ML estimates (not simulated directly):

single-layer MoS2 in contact with Cu (111) by ML-r²SCAN+rVV10 => unrelaxed separation energy per unit area 1.0 J/m^2
monolayer SnS on RhTe2 by ML-r²SCAN+rVV10 => unrelaxed separation energy per unit area 0.4 J/m^2
single-layer SnO in contact with Ti3C2Cl2 by ML-r²SCAN+rVV10 => unrelaxed separation energy per unit area 0.2 J/m^2
single-layer ZrSe3 in contact with Sn (101) by ML-r²SCAN+rVV10 => unrelaxed separation energy per unit area 0.7 J/m^2
single-layer ZrNCl in contact with TaN (110) by ML-r²SCAN+rVV10 => unrelaxed separation energy per unit area 1.6 J/m^2
single-layer ZrS2 in contact with NbC (100) by ML-r²SCAN+rVV10 => unrelaxed separation energy per unit area 1.1 J/m^2
single-layer PtTe2 in contact with Sb (0001) by ML-r²SCAN+rVV10 => unrelaxed separation energy per unit area 0.3 J/m^2
monolayer MoSSe (Se side down) on Au(110) by ML-r²SCAN+rVV10 => unrelaxed separation energy per unit area 0.8 J/m^2
single-layer PdSe2 in contact with Y (10-10) by ML-r²SCAN+rVV10 => unrelaxed separation energy per unit area 6.0 J/m^2
single-layer ZrS3 in contact with W (111) by ML-r²SCAN+rVV10 => unrelaxed separation energy per unit area 5.2 J/m^2
single-layer Bi2Te3 in contact with W (110) by ML-r²SCAN+rVV10 => unrelaxed separation energy per unit area 3.3 J/m^2
single-layer GaTe in contact with Pb (110) by ML-r²SCAN+rVV10 => unrelaxed separation energy per unit area 0.3 J/m^2
monolayer ZrS2 on Zr(0001) by ML-r²SCAN+rVV10 => unrelaxed separation energy per unit area 3.3 J/m^2
monolayer SnO on HfTe2 by ML-r²SCAN+rVV10 => unrelaxed separation energy per unit area 0.2 J/m^2
single-layer PbI2 in contact with Cu (100) by ML-r²SCAN+rVV10 => unrelaxed separation energy per unit area 0.5 J/m^2
single-layer MoTe2 in contact with Tl (0001) by ML-r²SCAN+rVV10 => unrelaxed separation energy per unit area 0.5 J/m^2
single-layer BiOI in contact with W (111) by ML-r²SCAN+rVV10 => unrelaxed separation energy per unit area 0.9 J/m^2
monolayer SnSe2 on Pd(100) by ML-r²SCAN+rVV10 => unrelaxed separation energy per unit area 2.6 J/m^2
single-layer PdSe2 in contact with graphite by ML-r²SCAN+rVV10 => unrelaxed separation energy per unit area 0.3 J/m^2
single-layer GaTe in contact with Bi (01-12) by ML-r²SCAN+rVV10 => unrelaxed separation energy per unit area 0.3 J/m^2
single-layer PtTe2 in contact with Co (0001) by ML-r²SCAN+rVV10 => unrelaxed separation energy per unit area 1.5 J/m^2
single-layer WSe2 in contact with Ru (0001) by ML-r²SCAN+rVV10 => unrelaxed separation energy per unit area 1.3 J/m^2
single-layer BiOBr in contact with AuIn2 (111) by ML-r²SCAN+rVV10 => unrelaxed separation energy per unit area 0.3 J/m^2
single-layer HfSe2 in contact with Ga (010) by ML-r²SCAN+rVV10 => unrelaxed separation energy per unit area 0.6 J/m^2